These calculated values have been blurred a little, so none is exact

According to approximate r²SCAN, Li migration by the interstitial mechanism in Y2O3 (Ia-3) (bixbyite, charge +1) has a migration barrier (in all three dimensions) of 0.69 eV.

According to approximate r²SCAN, migration of the Na(Zn)–V(Zn) pair in wurtzite ZnO (3- charge state) (remark: The guest and the vacancy have formal charges of one sign, so they may repel, and be kept together only by the definition) has a migration barrier (within the (0 0 1) plane) of 1.81 eV.